Machine-learning estimates, not calculations

Compound & Functional & Remark & Ideal work of separation [J/m^2] \\
\hline
trigonal Ti₂O(0001) on a cubic BaF₂(111) substrate & ML-estimated r2SCAN+rVV10 & this method failed a lab check: work of separation & 1.1 \\
β′-TaRu(110) on a cubic KBr(100) substrate & ML-estimated r2SCAN+rVV10 & this method failed a lab check: work of separation & 0.48 \\
tetragonal Ca₂ZnN₂(001) on a cubic YN(100) substrate & ML-estimated r2SCAN+rVV10 & - & 2.23 \\
R-3m PdCoO2(01-15) on P-4m2 AlGaAs2(100) [zincblende (110)] & ML-estimated r2SCAN+rVV10 & this method failed a lab check: work of separation & 2.03 \\
P63/m Ti3Se4(10-10) on F-43m TiCoSb(110) & ML-estimated r2SCAN+rVV10 & this method failed a lab check: work of separation & 1.53 \\
trigonal TiSe₂(0001) on a hexagonal CuS(0001) substrate & ML-estimated r2SCAN+rVV10 & - & 0.73 \\
P63/mcm Ti5Si3(0001) on Fm-3m Pd(111) & ML-estimated r2SCAN+rVV10 & - & 4.67 \\
wurtz-stannite Cu₂ZnSiS₄(010) on a wurtz-stannite Cu₂CdSiS₄(010) substrate & ML-estimated r2SCAN+rVV10 & - & 0.81 \\
hexagonal Mg(0001) on a trigonal ZrTe₂(0001) substrate & ML-estimated r2SCAN+rVV10 & - & 0.58 \\
Ir(001) coating on Ta₂C(011̄1) (anti-CdI2 type) & ML-estimated r2SCAN+rVV10 & this method has passed no lab check, and failed one on pairs that react & 5.4 \\
orthorhombic CaCl₂(010) on a tetragonal Ba₄Sb₂O(101) substrate & ML-estimated r2SCAN+rVV10 & - & 0.46 \\
Ca(111) coating on Y-terminated YB₂(112̄1) (aluminium diboride type) & ML-estimated r2SCAN+rVV10 & this method has passed no lab check, and failed one on pairs that react & 1.29 \\
orthorhombic VB(001) on a hexagonal YGa₂(101̄1) substrate & ML-estimated r2SCAN+rVV10 & - & 3.52 \\
hexagonal WB₂(0001) on a hexagonal PtSn(101̄0) substrate & ML-estimated r2SCAN+rVV10 & - & 3.19 \\
hexagonal Cr₂AlC(0001) on a cubic ZrRh₃(100) substrate & ML-estimated r2SCAN+rVV10 & - & 5.61 \\
rhombohedral HgIn(011̄2) on a C15 PrMg₂(110) substrate & ML-estimated r2SCAN+rVV10 & - & 2.12 \\
Pm-3m ScRh3(111) on R-3m Bi2Se3(0001) & ML-estimated r2SCAN+rVV10 & this method failed a lab check: work of separation & 1.6 \\
SiO₂(001) [P4₁2₁2] on a tetragonal Ba₂PbO₄(001) substrate & ML-estimated r2SCAN+rVV10 & - & 1.78 \\
bcc Ta(110) on a rhombohedral LaAlO₃(101̄4) substrate & ML-estimated r2SCAN+rVV10 & this method failed a lab check: work of separation & 1.85 \\
Ni(001) coating on C-terminated W₂C(110) (ζ-Fe2N type) & ML-estimated r2SCAN+rVV10 & this method has passed no lab check, and failed one on pairs that react & 3.78 \\
cubic SiC₂N₄(100) on a trigonal CdAs₂O₆(101̄0) substrate & ML-estimated r2SCAN+rVV10 & - & 1.53 \\
Mg(0001) coating on TiSi₂(001) (C49 structure) & ML-estimated r2SCAN+rVV10 & this method has passed no lab check, and failed one on pairs that react & 1.79 \\
trigonal TiTe₂(0001) on a rhombohedral Ba₃As₂O₈(0001) substrate & ML-estimated r2SCAN+rVV10 & this method failed a lab check: work of separation & 0.25 \\
Fm-3m HoAs(100) on I4/mcm Ta2Si(101) & ML-estimated r2SCAN+rVV10 & - & 2.14 \\
CrB-type TaB(001) on an orthorhombic Mg₂SiO₄(100) substrate & ML-estimated r2SCAN+rVV10 & this method failed a lab check: work of separation & 1.71 \\
fcc Pt(100) on a rhombohedral RbSmS₂(112̄0) substrate & ML-estimated r2SCAN+rVV10 & this method failed a lab check: work of separation & 1.84 \\
hexagonal V₂AlC(0001) on an orthorhombic CrB(111) substrate & ML-estimated r2SCAN+rVV10 & - & 5.92 \\
orthorhombic ZrSi(111) on a monoclinic As₂Te₃(100) substrate & ML-estimated r2SCAN+rVV10 & this method failed a lab check: work of separation & 0.75 \\
cementite-type Cr₃C(011) on an orthorhombic Bi₂GeO₅(110) substrate & ML-estimated r2SCAN+rVV10 & this method failed a lab check: work of separation & 2.54 \\
hexagonal WN(101̄0) on a tetragonal Ta₂B(001) substrate & ML-estimated r2SCAN+rVV10 & - & 4.24 \\
Pm-3n W(110) on I-42d AgInS2(110) & ML-estimated r2SCAN+rVV10 & this method failed a lab check: work of separation & 2.8 \\
cubic AlP(110) on an orthorhombic SiS₂(010) substrate & ML-estimated r2SCAN+rVV10 & - & 0.19 \\